| Crystal | Symmetry | Case | Functional | Remark | Result |
|---|---|---|---|---|---|
| orthorhombic Ag2CuPS4 | #31 | - | ML-DFT-HSE06 | - | electronic permittivity 6.21 |
| Eu2Th3Ge4PdO17 | I4/mmm | - | ML-r2SCAN+U | without LO-TO splitting | top optical phonon 801 cm-1 |
| RaRuTeO6 | P312 | - | ML-DFT-r2SCAN | - | energy of formation -1.67 eV/atom |
| antifluorite Be2C | - | Zn on the Be site (Zn(Be)), at the allowed chemical potentials that minimize its formation energy | ML-r2SCAN with HSE06 band edges | further charges may be stable | formation energy with Fermi level in mid gap 2.47 eV |
| triclinic Cl12MnNa6Sn2 | #1 | - | ML-r2SCAN+rVV10 | - | mean electron mass 2.16 m_e |
| cubic CaCsH3 | #221 | - | ML-DFT-r2SCAN | - | hole mass 1.19 m_e |
| junction between InGaAs (37.5% In) and InAlP (81.25% In), pseudomorphic on InP(001) | - | - | ML-HSE06+SOC | this method failed a lab check | hole barrier from the first layer into the second 0.53 eV |
| monoclinic Ge2LaZn | #11 | (010) face | ML-DFT-r2SCAN | - | work function 3.81 eV |
| weberite-type Ag2F7InMg | - | neutral missing F atom (V(F)), under fluorine-rich conditions | ML-DFT-r2SCAN | - | defect formation energy 4.22 eV |
| crystalline NbTaN2 on a ZrO2 substrate | - | - | ML-DFT-r2SCAN | a learned potential made the glass | unrelaxed work of separation 2.14 J/m² |
| Ru(0001) on SnO2(110) (rutile structure) | - | - | ML-r2SCAN+rVV10 | this method failed a lab check | work of separation 2.02 J/m² |
| tetragonal Ca4MgPd3 | #140 | (001) face | ML-DFT-r2SCAN | - | work function 2.95 eV |
| SrRhGa11 | C2/m | (111) surface | ML-RPBE | - | adsorption energy of N by RPBE 0.26 eV |
| P-31m CdAs2O6(10-10) on P41212 Ti5Si4(001) | - | - | ML-r2SCAN+rVV10 | this method failed a lab check | work of separation 4.28 J/m² |
| monoclinic O42P14Si2W | #12 | - | ML-DFT-r2SCAN | - | static permittivity 5.81 |
| CuAu(101)–TiAl-terminated Ti3AlC(001) (antiperovskite structure) interface | - | - | ML-r2SCAN+rVV10 | this method failed a lab check | work of separation 3.05 J/m² |
| Ni on AlGaN2(0001) | - | - | ML-r2SCAN with HSE06 band edges | this method failed a lab check | electron barrier 2.37 eV |
| monoclinic GeO6S2 | #14 | N on the O site (N(O)) | ML-r2SCAN with HSE06 band edges | further charges may be stable | transition level above valence band (0/-1) 2.83 eV |
| a-Si–As–Te–Se (13 at.% Si, 36 at.% As, 18 at.% Te and 33 at.% Se) | - | - | an ML model of a learned potential | - | density 4.15 g/cm³ |
| W–Si–P amorphous alloy (82 at.% W, 11 at.% Si and 7 at.% P) | - | - | ML-DFT-r2SCAN | a learned potential made the glass | formation energy 0.25 eV/atom |
| single-layer PdS2/Os(10-10) | - | - | ML-r2SCAN+rVV10 | - | unrelaxed work of separation 4.22 J/m² |
| alumotantite (AlO4Ta) | - | W on the Ta site (W(Ta)) | ML-DD-RSH-CAM | further charges may be stable | transition level above valence band (0/-1) 4.48 eV |
| junction between Sn and SiGe (25% Ge), pseudomorphic on Si0.78125Ge0.21875(001) | - | - | ML-HSE06+SOC | this method failed a lab check | hole barrier from the first layer into the second 0.89 eV |
| amorphous silicon aluminum oxynitride (Si0.67Al0.33O0.485N0.9) | - | - | ML-r2SCAN with HSE06's shift | a learned potential made the glass; this method failed a lab check | predicted Tauc gap 4.91 eV |
| NdSc5TiCo2P8 | I-42m | - | ML-DFT-r2SCAN | - | plasma frequency 2.23 eV |
| monoclinic CPt3Ta | #12 | - | ML-DFT-r2SCAN | - | bulk modulus 254 GPa |
| monoclinic Cu2Fe2O13W4 | #11 | (001) face, from the bulk band edges | ML-DFT-HSE06 | - | ionization energy 5.42 eV |
| In0.25Ga0.75Sb/In0.625Al0.375As0.9375P0.0625 on InP(001) | - | - | ML-HSE06+SOC | this method failed a lab check | hole barrier from the first layer into the second 1.16 eV |
| orthorhombic NiSnTm | #62 | (100) face | ML-DFT-r2SCAN | - | work function 2.71 eV |
| orthorhombic La4N5Zr | #64 | (201) face | an ML model of the study of adsorption in HSE06+D4 (starting from r2SCAN's structures) | - | adsorption energy of Cl by HSE06+D4 -3.05 eV |
| cubic CsNi4O15Te6 | #229 | - | ML-r2SCAN+U | - | bulk modulus 61 GPa |
| monolayer BiOI on Ni(111) | - | - | ML-r2SCAN+rVV10 | - | unrelaxed work of separation 0.68 J/m² |